Estimates, from a fitted model

Columns: ML-estimated volume per atom [Å³]; ML-estimated formation enthalpy [eV/atom]; ML-estimated total thermal conductivity [W/(cm K)]; ML-estimated bulk modulus [GPa]
Ti1.88Zr0.12O: 12.5 -1.98 0.17 190
La6Mn6TeSe6O12: 17.3 -2.50 0.017 80
CsAgN2: 24 0.14 0.013 20
CsBiWO6: 16.6 -1.77 0.017 74
TmB4Fe3O12: 9.8 -2.47 0.061 180
Fe1.26Cd0.74SiO4: 11.4 -2.20 0.027 140
Ba2Na2Er2GeS8: 25 -1.89 0.010 44
Cs2BaAgSO3F: 22 -2.10 0.0063 32
RbCu5Se3: 19.6 -0.41 0.0049 47
Gd6Rh5Ag: 21 -0.67 0.21 90
K3InB2O6: 14.0 -2.34 0.019 58
Ba2Mn2Ge2O9 (Pbca): 14.7 -2.45 0.025 80
ZnTlVO4: 16.2 -1.94 0.014 42
GdGePd2: 18.0 -0.91 0.08 120
CaTl2N2O5: 16.3 -0.96 0.011 30
ordered Zn1.5Cd0.5Mo: 15.7 0.00 0.17 140
Rb6TaAs3O: 34 -0.84 0.0060 19
Cs6Be2Se3Br22: 35 -1.10 0.0040 11
Ta2S2O7: 13.5 -2.16 0.036 69
BaCuO2: 16.1 -1.87 0.028 90
Ba4OF6: 19.9 -3.93 0.020 58
K3BAs2O8: 15.0 -2.05 0.020 36
ZrFe2O5: 11.3 -2.44 0.062 180
In2Pt0.7Pd0.3: 21 -0.52 0.77 110